Machine-learning estimates, not calculations

{"compound": "HfSiO4", "space_group": "I41/amd", "system": "Ga_Hf substitution paired with a V_Hf vacancy", "method": "ML-predicted HSE06", "binding energy (positive if they attract) (Fermi level at the valence band's top) [eV]": 0.11}
{"compound": "α-Al2O3", "space_group": "R-3c", "system": "single Li atom replacing Al as a nearest neighbour of the C interstitial", "method": "ML-predicted HSE06", "pair binding energy at total charge -1 [eV]": 1.64}
{"compound": "hexagonal La2O3", "system": "Sr on the La sublattice adjacent to Zn substituting for La", "method": "ML-HSE06", "energy gain upon Sr_La(-1) + Zn_La(-1) → Sr_La–Zn_La(-2) [eV]": 0.05}
{"compound": "2H-MoS2", "space_group": "P63/mmc", "system": "La_Mo-Sb_Mo pair", "method": "ML-estimated HSE06", "energy released by the reaction La_Mo(-1) + Sb_Mo(-1) → La_Mo–Sb_Mo(-2) [eV]": -0.36}
{"compound": "silicon", "system": "Co interstitial as a nearest neighbour of Pt at a site normally held by Si", "method": "estimated HSE06", "binding energy in the neutral charge state [eV]": 1.24}
{"compound": "wurtzite AlN", "system": "B substituting for Al paired with a Na_Al substitution", "method": "ML-estimated HSE06", "binding energy with pair and constituents neutral [eV]": 0.9}
{"compound": "bixbyite In2O3", "system": "chlorine atom at an interstitial site beside an Al_In substitution", "method": "ML-predicted HSE06", "defect-pair binding energy for Al_In(0) + Cl_i(+1) → Al_In–Cl_i(+1) [eV]": 0.48}
{"compound": "4H-SiC", "system": "nearest-neighbor pair of a vacant Si site and Se replacing a Si atom", "method": "surrogate HSE06", "fixed-charge binding energy (q = 0) [eV]": 2.25}